# Learned estimates of DFT results for known or invented materials (not first-principles results)

Task: estimate the ML-DD-RSH-CAM result for the V_Tl defect in Tl4Zr3Te8 (space group #213) (remark: further charges may be stable).
Answer: transition level ε(-1/0) measured from the VBM 0.01 eV